Properties predicted by machine learning for possibly hypothetical materials

ML-r²SCAN run on Zr2Ga2PuSe (space group P4/nmm) finished: bulk modulus = 93 GPa
ML-r²SCAN run on FeNiSi4 (space group P2/m) finished: bulk modulus = 173 GPa
ML-r2SCAN+U run on RbTiP2O7 (space group P21/c, monoclinic) finished: bulk modulus = 59 GPa
ML-r²SCAN run on La2CuSi2 (space group P4/mbm, tetragonal) finished: bulk modulus = 72 GPa